Machine-learning estimates, not calculations

cubic Ir(100) deposited on tetragonal CuAu(110) | estimated r2SCAN+rVV10 | work of separation per unit area 4.3 J m-2
I4/mcm Zr2Ni(110) on P-3m1 HfS2(0001) | estimated r2SCAN+rVV10 (remark: this method failed a lab check: work of separation) | work of separation per unit area 2.1 J m-2
Sb(0001) on a V-terminated V2AlC(0001) (211 MAX type) substrate | estimated r2SCAN+rVV10 (remark: this method has passed no lab check, and failed one on pairs that react) | interface separation energy 2.2 J m-2
cubic ScN(100) deposited on orthorhombic CaCl2(010) | estimated r2SCAN+rVV10 | work of separation per unit area 0.3 J m-2
P-3m1 BaMg2As2(0001) on Pnma Bi2S3(100) | estimated r2SCAN+rVV10 | work of separation per unit area 0.5 J m-2
orthorhombic YSi(001) deposited on cubic Cu3Au(100) | estimated r2SCAN+rVV10 | work of separation per unit area 2.7 J m-2
fcc Au(111) deposited on tetragonal Ba2HfS4(001) | estimated r2SCAN+rVV10 (remark: this method failed a lab check: work of separation) | work of separation per unit area 0.8 J m-2
orthorhombic Ni2Ge(001) deposited on cubic Lu2O3(110) | estimated r2SCAN+rVV10 (remark: this method failed a lab check: work of separation) | work of separation per unit area 2.1 J m-2